Machine-learning estimates, not calculations

formula	case	method	remark	result
3C-SiC	Cu at a site normally held by Si directly beside Be substituting for Si	ML-estimated HSE06	shallow levels aren't counted	energy of the 0/-1 transition above the valence band top 0.46 eV
α-quartz SiO2	O interstitial with the Fe_Si substitutional defect as its nearest neighbour	ML-estimated HSE06	shallow levels aren't counted	transition level for +1/0 relative to the VBM 0.97 eV